These calculated values have been blurred a little, so none is exact.

Result for monolayer TiS3 on NiAl(110), approximate r2SCAN+rVV10 level, W_ad (unrelaxed): about 0.92 J m⁻².
The approximate r²SCAN result for the charge-state transition level (1-/3-) referenced to the VBM of Ba on Hf's site next to Y on Hf's site in monoclinic HfO2 (P21/c) (remark: Ba_Hf–Y_Hf(-1) has rearranged away from the named sites; the host may rearrange around Ba_Hf–Y_Hf(-1)) is 0.89 eV.
The value we adopt for the approximate HSE06 energy of an interstitial at the interface relative to the main interface site of F_i at the Si/Si0.75Ge0.25(001) heterointerface (1.66×10¹⁴ cm⁻²) (remark: the alloy is an ordered stand-in) is -0.02 eV.
The table lists the approximate HSE06 association energy for neutral pair from neutral constituents (energy released on pairing) for a H–Mg defect pair (H_i–Mg_Sc) in cubic Sc2O3 (Ia-3, #206) as about 6.14 eV.
The energy barrier for three-dimensional migration for Cu migration by the interstitial mechanism in TiO2 (I41/amd, anatase, charge +1), according to approximate HSE06, is 0.76 eV.
Here the electron barrier from SrBi2Ta2O9 into Bi2O3 for P21/c Bi2O3(10-1) on Cmc21 SrBi2Ta2O9(100) is given by approximate r2SCAN+rVV10 with HSE06 band edges as 1.0 eV.
Modelling a vertical Mo0.25W0.75Te2/HfSe2 heterostructure of monolayers (remark: unreliable, as it has next to no gap) with approximate r2SCAN+rVV10 with HSE06 band edges, one finds that the electron barrier from HfSe2 into Mo0.25W0.75Te2 is about 1.17 eV.
Within the approximate PBE0 approximation, the association energy for Hf_Al¹⁻ + Mg_Al¹⁻ ⇌ (Hf_Al–Mg_Al)²⁻ (energy released on pairing) for Hf on Al's site next to Mg on Al's site in theta-Al2O3 (C2/m) takes the value about -0.21 eV.
We consider Hf migration by the interstitial mechanism in MoS2 (P63/mmc, bulk 2H, charge 0) (remark: In r2SCAN a form with the displaced host atom further from the guest, or the host further rearranged, lies up to 0.3 eV below the lowest compact form; If the spin changes on the way, to 2 unpaired electrons, the barrier in r2SCAN could be as low as 1.14 eV), for which the approximate r²SCAN upper-bound estimate of the three-dimensional migration energy barrier is 2.40 eV.
As for substitutional Se on the As site at the In0.5Al0.5As/In0.5Ga0.5As(001) interface (1.44×10¹⁴ cm⁻²), the E_rel (As site, In0.5Al0.5As atomic layer 2, main interface site = 0) with approximate r²SCAN comes out at about 0.1 eV.
As for ZnAl2S4 (111) covered by MoO3 (100), the hole barrier from MoO3 into ZnAl2S4 with approximate r2SCAN+rVV10 with HSE06 band edges comes out at about -3.02 eV.
